# Surrogate-model predictions for real and hypothetical materials (not calculations)

| Formula | Symmetry | System | Theory | Remark | Result |
|---|---|---|---|---|---|
| trigonal Ta2C (01-11)/cubic Lu2O3 (110) junction | - | - | ML-r2SCAN+rVV10 | this method failed a lab check | ideal work of separation (W_sep) 1.75 J/m^2 |
| tetragonal Mg9GaRu2 | P4/mmm, no. 123 | - | ML-r2SCAN | - | bulk modulus B 63 GPa |
| BaGe2O4 | P-1 | - | ML-r2SCANh | without LO-TO splitting | ω_max(Γ) 822 cm⁻¹ |
| HfW2 deposited on 3C-SiC (110) | - | - | ML-r2SCAN | - | interfacial energy 1.93 J/m^2 |
| monoclinic NiAu6V2 | C2/m, no. 12 | - | ML-r2SCAN | - | plasma energy ħω_p 2.80 eV |
| tetragonal YAgO2 | P-421m, no. 113 | neutral oxygen-site vacancy (VO), O-rich | ML-r2SCAN+rVV10 | - | formation energy E_f 3.94 eV |
| tetragonal ScZrRu4As2 (102) | P4/mmm, no. 123 | - | ML-r2SCAN | - | work function Φ 4.00 eV |
| Nb3Pb on GaN(10-10) | - | - | ML-r2SCAN with HSE06 band edges | this method failed a lab check | electron Schottky barrier 0.92 eV |
| monoclinic Ni2AgPd6Au3 (010) | Cm, no. 8 | - | ML-RPBE | - | DFT-RPBE adsorption energy E_ads of H -0.28 eV |
| tetragonal Cd2SiTe4 | I-4, no. 82 | - | ML-G0W0 with spin-orbit coupling | - | estimated bandgap energy 1.91 eV |
| hexagonal La3NiFeS7 (10-10) | P63, no. 173 | from the bulk band edges | ML-HSE06 | - | ionization potential (IP) 5.96 eV |
| tetragonal Li2Ag6Ga (101) | P42/mnm, no. 136 | - | ML-r2SCAN | - | γ_surf 0.90 J/m^2 |
| Hf (0001)/single-layer WSi2N4 contact | - | - | ML-r2SCAN+rVV10 | - | W_ad (unrelaxed) 0.31 J/m^2 |
| orthorhombic Mg2CdTeSe2 | P21212, no. 18 | at 300 K | ML-r2SCAN+rVV10 | - | lattice thermal conductivity κ_l in the absence of isotopic disorder 4.3 W/mK |
| amorphous aluminum titanium hafnium strontium oxide (Al0.38Ti0.24Hf0.2Sr0.18O1.63) | - | - | ML-r2SCAN | a learned potential made the glass | static dielectric constant 14.3 |
| Ca2SiO4 | Pnma | - | ML-r2SCAN | - | κ_L (avg., isotopically pure, 300 K, r2SCAN-BTE) 7.4 W/mK |
| orthorhombic Sr3BiP (210) | Pnma, no. 62 | from the bulk band edges | ML-HSE06 | - | ionization potential (IP) 3.43 eV |
| SiO2/HfO2 (amorphous, oxide dipole layer with Tm/Rb = 75/25) | - | - | ML-r2SCAN | a learned potential made the glass; this method failed a lab check; the HfO2 is largely crystalline | threshold voltage shift -0.704 V |
| cubic VCo4Ga3 | Im-3m, no. 229 | - | ML-r2SCAN | - | estimated bandgap energy 0.00 eV |
| Ba5Nb2O10 | Cmc21 | - | ML-r2SCANh | without LO-TO splitting | ω_max(Γ) 808 cm⁻¹ |
| cubic HfRu (111)/cubic CaSnO3 (110) contact | - | - | ML-r2SCAN+rVV10 with HSE06 band edges | this method failed a lab check | electron Schottky barrier -0.05 eV |
| orthorhombic Pd3InBi2 | Cmcm, no. 63 | - | ML-r2SCAN, from the Fermi surface | - | direction-averaged plasma frequency 5.19 eV |
| MgGeAsP | Cc | Ni on Ge's site | an ML model of the study of a defect (r2SCAN, against HSE06's band edges) | further charges may be stable | formation energy of the defect with the Fermi level at mid-gap, under growth conditions that favour it 2.26 eV |
| orthorhombic La6Sn2Si | Amm2, no. 38 | - | ML-r2SCAN | - | shear modulus μ 24.5 GPa |